Estimates for ideal, clean interfaces

At the ML-predicted r2SCAN+rVV10 level, hexagonal HfB2(11-20) on a cubic ScS(100) substrate shows a work of separation of 2.3 J/m².
At the ML-predicted r2SCAN+rVV10 level, tetragonal Co2B(101) on a rock-salt PaAs(100) substrate shows a work of separation of 3.7 J/m².
At the ML-predicted r2SCAN+rVV10 level, cubic AlAs(110) on a rhombohedral MgAl2Se4(0001) substrate shows a work of separation of 0.2 J/m².
According to ML-predicted r2SCAN+rVV10, Pm-3m Rb3AuO(110) on F-43m ScAuSn(110) has a work of separation of 1.4 J/m².
At the ML-predicted r2SCAN+rVV10 level, cubic Yb(110) on a monoclinic MoO2(10-1) substrate shows a work of separation of 2.2 J/m².
At the ML-predicted r2SCAN+rVV10 level, trigonal Sb2Te(0001) on a trigonal BaMg2P2(0001) substrate (remark: this method failed a lab check: work of separation) shows a work of separation of 0.6 J/m².
At the ML-predicted r2SCAN+rVV10 level, CsCl-type PrCd(100) on a D0a TaNi3(010) substrate shows a work of separation of 3.6 J/m².
At the ML-predicted r2SCAN+rVV10 level, cubic TiRu(100) on a tetragonal BAsO4(100) substrate (remark: this method failed a lab check: work of separation) shows a work of separation of 3.6 J/m².
At the ML-predicted r2SCAN+rVV10 level, TaN(10-11) (P-6m2) on an ilmenite-type CaSnO3(01-12) substrate (remark: this method failed a lab check: work of separation) shows a work of separation of 3.2 J/m².
According to ML-predicted r2SCAN+rVV10, hexagonal Be(10-10) on a cubic GaSb(111)A substrate (remark: this method failed a lab check: work of separation) has a work of separation of 1.6 J/m².
At the ML-predicted r2SCAN+rVV10 level, cubic SrSe(100) on a cubic BP(110) substrate shows a work of separation of 0.4 J/m².
According to ML-predicted r2SCAN+rVV10, tetragonal TiAlN2(001) [rock salt (100)] on a tetragonal ZrAl3(001) substrate has a work of separation of 3.3 J/m².
According to ML-predicted r2SCAN+rVV10, Fm-3m LuS(100) on I-4 Cu2ZnSnS4(100) (remark: this method failed a lab check: work of separation) has a work of separation of 1.6 J/m².
According to ML-predicted r2SCAN+rVV10, rhombohedral Bi2Te2S(0001) on a trigonal BaMg2P2(0001) substrate has a work of separation of 0.6 J/m².
According to ML-predicted r2SCAN+rVV10, Sn(100)/SrO(001) (rock salt type) (remark: this method failed a lab check: a work of adhesion's change between two substrates) has a work of separation of 0.7 J/m².
At the ML-predicted r2SCAN+rVV10 level, cubic Si(100) on a Ruddlesden-Popper Ba2ZrS4(001) substrate shows a work of separation of 0.8 J/m².